| compound | symmetry | system | theory | remark | result |
|---|---|---|---|---|---|
| perovskite ZnGeO3 | Pnma | magnesium substituting for germanium | an ML model of the study of a defect (r2SCAN, against HSE06's band edges, with one trapped carrier's self-interaction removed) | further charges may be stable | defect formation energy (DFE) with EF at the center of the band gap, under defect-favoring growth conditions 1.79 eV |
| AgAlSeS | Cc | N on Se's site, in the growth that favours it most | ML-r2SCAN with HSE06 band edges | further charges may be stable | energy of defect formation with the Fermi level at the gap centre 2.20 eV |